According to ML-r2SCAN, an YRh<sub>2</sub> contact to Ga<sub>2</sub>AsSb (001) has an interfacial energy σ of 0.09 J/m2.
According to ML-r2SCAN, a RhGa contact to Si (111), with interfacial Al has an interfacial energy σ of 0.18 J/m2.
At the ML-r2SCAN level, a PdGa contact to AlGaN<sub>2</sub> (0001) shows an interfacial energy σ of 1.63 J/m2.
At the ML-r2SCAN level, ZrBi on CdS(0001) shows an interfacial energy σ of -0.61 J/m2.
According to ML-r2SCAN, an YRh contact to β-Ga<sub>2</sub>O<sub>3</sub> (-201) has an interfacial energy σ of -2.73 J/m2.
At the ML-r2SCAN level, Au3In on ZnTe(110) shows an interfacial energy σ of 0.47 J/m2.
According to ML-r2SCAN, a Ti contact to AlP (001) has an interfacial energy σ of -0.84 J/m2.
At the ML-r2SCAN level, a LaPd<sub>3</sub> contact to Si (111), with interfacial Ir shows an interfacial energy σ of -0.31 J/m2.
At the ML-r2SCAN level, a TaIr contact to AlGaSb<sub>2</sub> (001) shows an interfacial energy σ of 0.94 J/m2.
According to ML-r2SCAN, a Pd contact to GaP (110) has an interfacial energy σ of -1.73 J/m2.
At the ML-r2SCAN level, a Sc<sub>3</sub>Si<sub>5</sub> contact to In<sub>2</sub>AsP (110) shows an interfacial energy σ of 0.14 J/m2.
At the ML-r2SCAN level, a ScIr<sub>2</sub> contact to AlGaN<sub>2</sub> (000-1) shows an interfacial energy σ of 0.94 J/m2.
According to ML-r2SCAN, WRh3 on Si(110), with segregated La has an interfacial energy σ of -0.90 J/m2.
According to ML-r2SCAN, a PdSn<sub>4</sub> contact to AlGaN<sub>2</sub> (0001) has an interfacial energy σ of 1.27 J/m2.
According to ML-r2SCAN, Ti3Pd5 on AlGaN2(000-1) has an interfacial energy σ of 0.74 J/m2.
According to ML-r2SCAN, Ti2Pd3 on ZnS(001) has an interfacial energy σ of 0.28 J/m2.